Surrogate-model predictions

At the ML-predicted r²SCAN+rVV10 level, rock-salt GdSb(100)/cubic GeTe(110) (remark: this method failed a lab check: work of separation) shows a work of separation of 0.81 J/m².
According to ML-predicted r²SCAN+rVV10, Cmmm Ta5B6(010) on Fm-3m TaC(100) has a work of separation of 5.02 J/m².
At the ML-predicted r²SCAN+rVV10 level, hexagonal YCu5(10-10)/tetragonal InBi(001) shows a work of separation of 1.29 J/m².
According to ML-predicted r²SCAN+rVV10, cubic RuSi(100)/monoclinic Y2GeO5(110) has a work of separation of 1.6 J/m².
At the ML-predicted r²SCAN+rVV10 level, Pm-3n V3Sb(100) on Fd-3m LaRh2(100) shows a work of separation of 3.87 J/m².
According to ML-predicted r²SCAN+rVV10, cubic TiN(100)/tetragonal KN3(001) (remark: this method failed a lab check: work of separation) has a work of separation of 0.56 J/m².
At the ML-predicted r²SCAN+rVV10 level, tetragonal CoPt(100)/cubic RbI(100) (remark: this method failed a lab check: work of separation) shows a work of separation of 0.65 J/m².
According to ML-predicted r²SCAN+rVV10, cubic TiIr3(110)/tetragonal TiAlN2(110) [rock salt (100)] has a work of separation of 3.14 J/m².
At the ML-predicted r²SCAN+rVV10 level, marcasite-type NiSb2(010)/B2 TbMg(100) shows a work of separation of 2.74 J/m².
According to ML-predicted r²SCAN+rVV10, R-3m MoB2(10-14) on Fm-3m TiC(100) has a work of separation of 2.93 J/m².
At the ML-predicted r²SCAN+rVV10 level, R-3c NdAlO3(11-20) on Ia-3 Lu2O3(110) shows a work of separation of 1.71 J/m².
At the ML-predicted r²SCAN+rVV10 level, orthorhombic PbZrO3(001)/sulvanite-type Cu3TaTe4(100) shows a work of separation of 0.86 J/m².
According to ML-predicted r²SCAN+rVV10, cubic V3Sb(110)/cubic ScPd3(111) has a work of separation of 3.89 J/m².
At the ML-predicted r²SCAN+rVV10 level, Pm-3n Cr3Si(100) on P4/mmm TiAl(110) shows a work of separation of 3.8 J/m².
According to ML-predicted r²SCAN+rVV10, the Os(0001)–AlF3(01−12) interface (remark: this method failed a lab check: a work of adhesion's change between two substrates) has a work of separation of 0.46 J/m².
At the ML-predicted r²SCAN+rVV10 level, trigonal SnS2(0001)/orthorhombic Rb2PtS2(011) shows a work of separation of 0.42 J/m².
At the ML-predicted r²SCAN+rVV10 level, monoclinic Pt5Se4(001)/α-MoGe2(001) shows a work of separation of 2.05 J/m².
At the ML-predicted r²SCAN+rVV10 level, tetragonal Hf5Te4(100)/cubic Nb3Pt(110) shows a work of separation of 2.42 J/m².
According to ML-predicted r²SCAN+rVV10, tetragonal Nb5Ge3(110)/rhombohedral AlF3(01-12) (remark: this method failed a lab check: work of separation) has a work of separation of 0.75 J/m².
According to ML-predicted r²SCAN+rVV10, the Cu(111)–Si-terminated Mo3Si(110) interface (remark: this method has passed no lab check, and failed one on pairs that react) has a work of separation of 3.13 J/m².
According to ML-predicted r²SCAN+rVV10, hexagonal Dy(0001)/trigonal CaZn2P2(0001) (remark: this method failed a lab check: work of separation) has a work of separation of 2.16 J/m².
At the ML-predicted r²SCAN+rVV10 level, orthorhombic Pd3S(001)/tetragonal Na2HgO2(110) (remark: this method failed a lab check: work of separation) shows a work of separation of 1.07 J/m².
At the ML-predicted r²SCAN+rVV10 level, P-62m CaAgP(10-10) on P4/nbm BaAl2Te4(100) shows a work of separation of 0.56 J/m².
At the ML-predicted r²SCAN+rVV10 level, C40 NbGe2(10-11)/AlB2-type ThNi2(10-11) shows a work of separation of 2.96 J/m².
According to ML-predicted r²SCAN+rVV10, hexagonal Ta2AlC(0001)/cubic MgPd(110) has a work of separation of 3.59 J/m².
At the ML-predicted r²SCAN+rVV10 level, fcc Pt(110)/half-Heusler LiZnN(110) (remark: this method failed a lab check: work of separation) shows a work of separation of 2.9 J/m².
According to ML-predicted r²SCAN+rVV10, tetragonal HfO2(100)/zinc-blende ZnTe(110) has a work of separation of 0.75 J/m².
According to ML-predicted r²SCAN+rVV10, rhombohedral CaCO3(0001)/half-Heusler LiZnN(110) has a work of separation of 0.76 J/m².
At the ML-predicted r²SCAN+rVV10 level, monoclinic Al2O3(100)/tetragonal SnF4(001) shows a work of separation of 0.24 J/m².
At the ML-predicted r²SCAN+rVV10 level, TiSi2(010) (Cmcm)/C15 ZrW2(110) shows a work of separation of 4.72 J/m².
At the ML-predicted r²SCAN+rVV10 level, C40 NbGe2(0001)/hexagonal C(0001) shows a work of separation of 0.54 J/m².
At the ML-predicted r²SCAN+rVV10 level, TiSi2(010) (Cmcm)/orthorhombic TlF3(010) (remark: this method failed a lab check: work of separation) shows a work of separation of 4.89 J/m².